Machine-learning estimates, not calculations

* Cs2PtC2(10-10)/ilmenite-type CaSnO3(10-14): surrogate r2SCAN+rVV10 work of separation 0.35 J/m²
* Fm-3m LaS(100) on Fm-3m RbH(110): surrogate r2SCAN+rVV10 (remark: this method failed a lab check: work of separation) work of separation 0.54 J/m²
* AgGaSe2(110)/RbErO2(0001): surrogate r2SCAN+rVV10 work of separation 0.29 J/m²
* TaRu(101)/HoHg(100): surrogate r2SCAN+rVV10 work of separation 3.23 J/m²
* YZn(100)/Ag(100): surrogate r2SCAN+rVV10 work of separation 2.35 J/m²
* Ge(110)/AgAlS2(101): surrogate r2SCAN+rVV10 work of separation 1.08 J/m²
* Rh(001)/layered boron nitride-type BN(0001) interface: surrogate r2SCAN+rVV10 (remark: this method failed its lab check) work of separation 0.69 J/m²
* Pb(001)/tungsten carbide-type TaN(10−10) interface: surrogate r2SCAN+rVV10 (remark: this method has passed no lab check, and failed one on pairs that react) work of separation 0.84 J/m²
* Fm-3m CaS(100) on P3221 SiO2(10-10): surrogate r2SCAN+rVV10 work of separation 1.44 J/m²
* Pnma HfSi(210) on P4/mmm Ca3BN3(110): surrogate r2SCAN+rVV10 (remark: this method failed a lab check: work of separation) work of separation 1.35 J/m²
* Zr(0001)/Ni2Si(210) interface: surrogate r2SCAN+rVV10 (remark: this method has passed no lab check, and failed one on pairs that react) work of separation 4.24 J/m²
* Pm-3m LiTl(110) on P-421m AgYTe2(100): surrogate r2SCAN+rVV10 (remark: this method failed a lab check: work of separation) work of separation 0.8 J/m²
* SrAl4O7(100)/rhombohedral InSe(0001): surrogate r2SCAN+rVV10 work of separation 0.31 J/m²
* Ti3AlN(100)/tetragonal BaTiO3(100): surrogate r2SCAN+rVV10 (remark: this method failed a lab check: work of separation) work of separation 3.78 J/m²
* Ru(0001) on Ta-ended TaB2(0001) (aluminium diboride structure): surrogate r2SCAN+rVV10 (remark: this method has passed no lab check, and failed one on pairs that react) work of separation 6.06 J/m²
* NbFeSb(110)/hexagonal GaN(11-20): surrogate r2SCAN+rVV10 work of separation 1.86 J/m²